Surrogate-model predictions

Q: What does ML-HSE06 give for one K atom in an interstitial position and the Y_Hf substitutional defect side by side in HfO2 (Pca21) (remark: shallow levels aren't counted)?
A: The +1/0 level relative to the VBM is 0.47 eV.